ML-HSE predicts that MgZnSi₂O₆ (space group R3) has an optical dielectric constant of 3.17. ML-r²SCAN gives PbMg(TeO₃)₂ (space group P2₁2₁2₁) an electronic contribution to the dielectric constant from r2SCAN of 4.35.